Surrogate-model predictions

Task: estimate the surrogate HSE06 hybrid DFT result for the Mn-Ta pair (Mn_Mo–Ta_Mo) in 2H-molybdenum disulphide (P63/mmc, no. 194).
Answer: pairing energy (Mn_Mo⁻¹ + Ta_Mo⁻¹ → (Mn_Mo-Ta_Mo)⁻², > 0 is attractive) -0.53 eV

Q: What does ML-HSE06 hybrid DFT give for the B-Ni pair (B_Ga–Ni_i) in hexagonal gallium(III) nitride?
A: The pairing energy (B_Ga⁰ + Ni_i⁺¹ → (B_Ga-Ni_i)⁺¹, > 0 is attractive) is 0.81 eV.

Task: estimate the ML-HSE06 hybrid DFT result for the Al-Ba pair (Al_Hf–Ba_Zr) in HZO (Pc, no. 7) (ordered alloy structure).
Answer: pairing energy (Al_Hf⁰ + Ba_Zr⁰ → (Al_Hf-Ba_Zr)⁰, > 0 is attractive) 1.55 eV

Q: What does ML-HSE06 hybrid DFT give for the Si-Sn pair (Si_Al–Sn_Al) in corundum (aluminum oxide)?
A: The pairing energy (Si_Al⁻¹ + Sn_Al⁻¹ → (Si_Al-Sn_Al)⁻², > 0 is attractive) is 1 eV.

Task: estimate the ML-HSE06 hybrid DFT result for the C-Li pair (C_O–Li_Zr) in monoclinic zirconium dioxide.
Answer: pairing energy (neutral pair from neutral constituents, > 0 is attractive) 7.8 eV

Task: estimate the ML-HSE06 hybrid DFT result for the C-Mn pair (C_O–Mn_Hf) in monoclinic hafnia (P21/c, no. 14).
Answer: pairing energy (C_O⁺⁴ + Mn_Hf⁻¹ → (C_O-Mn_Hf)⁺³, > 0 is attractive) 2.97 eV

Task: estimate the ML-HSE06 hybrid DFT result for the Nb-Ta pair (Nb_B–Ta_B) in c-boron arsenide.
Answer: pairing energy (neutral pair from neutral constituents, > 0 is attractive) 0.45 eV

Q: What does estimated HSE06 hybrid DFT give for the Cd-Ga pair (Cd_Mg–Ga_Mg) in rocksalt magnesia?
A: The pairing energy (Cd_Mg⁰ + Ga_Mg⁻¹ → (Cd_Mg-Ga_Mg)⁻¹, > 0 is attractive) is 0.16 eV.